Approximate values from a learned model for real and hypothetical materials (not first-principles results)

Compound, Space group, Case, Method, Remark, Result
Pd(111) on W-terminated W2B(001), -, -, ML-r2SCAN+rVV10, this method failed a lab check, work of interfacial separation per unit area 5.4 J m⁻²
"glassy W–Zr–O (15.5 at.% W, 12.7 at.% Zr and 71.8 at.% O)", -, -, ML-r2SCAN with HSE06's shift, a learned potential made the glass; this method failed a lab check, predicted Tauc gap 4.2 eV
SrAlTaO5, C2/c, (10-2) surface, ML-DFT (r2SCAN), -, ionization energy 6.2 eV
In0.3125Ga0.6875As0.75Sb0.25/Hg0.3125Mg0.6875S interface on GaSb(001), -, -, ML-HSE06 + spin-orbit coupling, this method failed a lab check, valence band offset (In0.3125Ga0.6875As0.75Sb0.25 relative to Hg0.3125Mg0.6875S) 1.6 eV
In0.3125Ga0.6875As0.75Sb0.25/In0.5Ga0.5As interface on In0.4375Ga0.5625As(001), -, -, ML-HSE06 + spin-orbit coupling, this method failed a lab check, conduction band offset (In0.5Ga0.5As relative to In0.3125Ga0.6875As0.75Sb0.25) -0.1 eV
Rb2TaSeH5, No. 107, -, ML-hybrid DFT (HSE06), -, predicted band gap Eg 2.8 eV
crystalline Mn on amorphous HfSiO4 with 7 O/nm² between them, -, -, ML-DFT (r2SCAN), a learned potential made the glass; this method failed a lab check, EWF 5.1 eV
InAs/GaP0.125Sb0.875 interface on InP0.75Sb0.25(001), -, -, ML-HSE06 + spin-orbit coupling, this method failed a lab check, conduction band offset (GaP0.125Sb0.875 relative to InAs) 0.8 eV
Ca2PbTiSi2O10, No. 2, -, ML-r2SCAN0, -, predicted band gap Eg 5.1 eV
Sr13Tl3Sn4Te4P3Se12, No. 35, (130)-oriented surface, ML-r2SCAN+rVV10, -, ionization energy 3.8 eV
Cd(BH4)2, No. 102, -, ML-DFT (r2SCAN), -, formation energy 0.0 eV atom⁻¹
Ag5Ge2S7, Cc, -, ML-DFT (r2SCAN), -, K0 52 GPa
C20H15OPS2, P-1, "(101) surface, from the bulk band edges", ML-r2SCAN+rVV10, -, ionization energy 5.4 eV
amorphous Si54Ti27P19 oxide, -, -, ML-r2SCAN+rVV10, a learned potential made the glass, energy of formation ΔEf -2.9 eV atom⁻¹
"glassy Zr–Al–Ti–O (19.9 at.% Zr, 13.5 at.% Al, 2.1 at.% Ti and 64.4 at.% O)", -, -, ML-r2SCAN+rVV10, a learned potential made the glass, energy of formation ΔEf -3.5 eV atom⁻¹
"P4/mmm NbIr(110) on P-4m2 AlGaAs2(100) [zincblende (110)], fit 4", -, -, ML-r2SCAN+rVV10, this method failed a lab check, interface separation energy 2.9 J m⁻²
Cd3Ru2O7, No. 13, (010)-oriented surface, ML-DFT (r2SCAN), -, workfunction 4.6 eV
Sr3Ir2O9, No. 167, -, ML-hybrid DFT (HSE06), -, clamped-ion dielectric permittivity ε(∞) 5.0
V3Rh in contact with 6H-SiC(0001), -, -, ML-r2SCAN with HSE06 band edges, this method failed a lab check, Ec − EF at the interface 0.9 eV
CsYW2O8, No. 15, (20-1)-oriented surface, ML-DFT (r2SCAN), -, ionization energy 6.9 eV
In0.5Al0.5P/Ge interface on GaAs0.3125P0.6875(001), -, -, ML-HSE06 + spin-orbit coupling, this method failed a lab check, valence band offset (In0.5Al0.5P relative to Ge) -1.4 eV
Pu2Pd2In, I-43m, (110) surface, ML-DFT (r2SCAN), -, surface formation energy 1.1 J m⁻²
KYZrS4, Pm, -, ML-DFT (r2SCAN), -, predicted band gap Eg 1.7 eV
BaCuIO6, No. 26, -, ML-hybrid DFT (HSE06), -, predicted band gap Eg 2.5 eV